Machine-learning estimates, not calculations

Within estimated DFT-r2SCAN, diffusion of O-site As via O vacancies in β-Ga2O3 (+1 charge state) is found to have a migration barrier of 2.58 eV. Diffusion of Al-site K via Al vacancies in aluminum nitride AlN (-5 charge state) was studied in ML-DFT-HSE06, where its migration barrier equals 2.78 eV. Interstitial Zr (Zr_i) diffusion in aluminum arsenide AlAs (+2 charge state) was studied in ML-estimated DFT-r2SCAN, where its migration barrier equals 1.91 eV. Within estimated DFT-HSE06, interstitial Pd (Pd_i) diffusion in rutile SnO2 (neutral) is found to have a migration barrier of 0.35 eV. S migration by the interstitial mechanism in WSe2 in P63/mmc (bulk 2H, charge -2) was studied in ML-estimated DFT-r2SCAN, where its migration barrier equals 1.44 eV. Within ML-DFT-HSE06, Mo migration by the interstitial mechanism in CaF2 in Fm-3m (fluorite-type, charge +2) is found to have a migration barrier of 2.04 eV. Interstitial Ni (Ni_i) diffusion in ordered zinc-blende Si0.5Ge0.5 (+2 charge state) was studied in estimated DFT-HSE06, where its migration barrier equals 0.68 eV. Within surrogate DFT-HSE06, interstitial Ti (Ti_i) diffusion in ordered zinc-blende In0.5Ga0.5As (+4 charge state) is found to have a migration barrier of 1.57 eV. Within estimated DFT-r2SCAN, diffusion of C-site O via C vacancies in 4H-SiC (+1 charge state) is found to have a migration barrier of 3.68 eV. Interstitial N (N_i) diffusion in rhombohedral YOF (+3 charge state) was studied in surrogate DFT-r2SCAN, where its migration barrier equals 1.17 eV. Within ML-predicted DFT-HSE06, interstitial Si (Si_i) diffusion in θ-Al2O3 (+2 charge state) is found to have a migration barrier of 0.95 eV. Within ML-predicted DFT-HSE06, diffusion of Zn-site Si via Zn vacancies in zinc telluride ZnTe (-2 charge state) is found to have a migration barrier of 1.72 eV.